Machine-learning estimates for real and hypothetical materials (not calculations)

crystal  method  remark  electron barrier [eV]
cubic Ca(110)/tetragonal BaMoO4(001) Schottky contact  ML-r2SCAN+rVV10 with HSE06 band edges  this method failed a lab check  0.43
hexagonal Hf(0001)/cubic ZnAl2S4(110) Schottky contact  ML-r2SCAN+rVV10 with HSE06 band edges  this method failed a lab check  0.78
rhombohedral PdCoO2(0001)/monoclinic Cu2SiS3(010) Schottky contact  ML-r2SCAN+rVV10 with HSE06 band edges  this method failed a lab check  1.50
cubic Ag(111)/monoclinic La2SiO5(010) Schottky contact  ML-r2SCAN+rVV10 with HSE06 band edges  this method failed a lab check  2.79
C2/m Nb2Se(001) on P6222 CrSi2(10-10)  ML-r2SCAN+rVV10 with HSE06 band edges  this method failed a lab check  1.09
I4/mmm In(101) on Pnma LaYO3(100)  ML-r2SCAN+rVV10 with HSE06 band edges  this method failed a lab check  2.70
cubic Ta(100)/cubic CaO(100) Schottky contact  ML-r2SCAN+rVV10 with HSE06 band edges  this method failed a lab check  0.76
cubic HoRh(110)/monoclinic As2Se3(010) Schottky contact  ML-r2SCAN+rVV10 with HSE06 band edges  this method failed a lab check; 4f levels left out  1.09